Values estimated by a neural network for known or invented materials (not first-principles results).

Compound	Space group	Theory	Effective mass of electrons [m_e]
Sc$_2$WN$_4$	P6$_3$/mmc	ML-DFT (r2SCAN)	0.68